Properties predicted by machine learning for known or invented materials (not calculations).

NaSn$_{2}$Sb$_{2}$ (R3m, No. 160) by ML-GGA-PBEsol -> ρ(300 K) 61 micro-ohm cm
Ca$_{7}$Nd$_{7}$Nb$_{6}$BiAu$_{15}$ (I4mm, No. 107) by ML-r²SCAN -> ρ(300 K) 72 micro-ohm cm
CsCl-type dysprosium antimonide by ML-GGA-PBEsol -> ρ(300 K) 54 micro-ohm cm
Y$_{2}$ZrN$_{3}$ (P$\bar{3}$m1, No. 164) by ML-r²SCAN -> ρ(300 K) 19.4 micro-ohm cm
GdV$_{2}$B$_{2}$N (I4/mmm, No. 139) by ML-GGA-PBEsol -> ρ(300 K) 30.2 micro-ohm cm
MnZn$_{4}$Sn$_{3}$O$_{4}$ (Cm, No. 8) by ML-r²SCAN -> ρ(300 K) 50 micro-ohm cm
Ti$_{2}$C$_{2}$F (P$\bar{6}$, No. 174) by ML-r²SCAN -> ρ(300 K) 47 micro-ohm cm
Nb$_{2}$Mn$_{3}$ (Cmcm, No. 63) by ML-r²SCAN -> ρ(300 K) 78 micro-ohm cm
CaLaMg$_{3}$Zn (R$\bar{3}$m, No. 166) by ML-r²SCAN -> ρ(300 K) 48 micro-ohm cm
K$_{7}$SnO$_{12}$ (R$\bar{3}$m, No. 166) by ML-r²SCAN -> ρ(300 K) 111 micro-ohm cm
Au$_{2}$BiP$_{2}$ (C2/m, No. 12) by ML-r²SCAN -> ρ(300 K) 34.8 micro-ohm cm
Ce$_{2}$O (Fd$\bar{3}$m, No. 227) by ML-r²SCAN -> ρ(300 K) 56 micro-ohm cm
Pt3Sn5Ge (I-4m2) by ML-PBEsol with spin–orbit coupling -> ρ(300 K) 25.6 micro-ohm cm
Y$_{5}$PS$_{4}$ (I4/m, No. 87) by ML-GGA-PBEsol -> ρ(300 K) 18.3 micro-ohm cm
VCr3C3 (Fm-3m) by ML-GGA-PBEsol -> ρ(300 K) 71 micro-ohm cm
TaTe2 (Fd-3m) by ML-r²SCAN -> ρ(300 K) 176 micro-ohm cm